Neural-network predictions for real and hypothetical materials:

ML-r2SCAN+rVV10 with HSE06 band edges run on Ti5Al2C3(0001)/BaTe3(001) (remark: this method failed a lab check) finished: Schottky barrier to the conduction band = 0.4 eV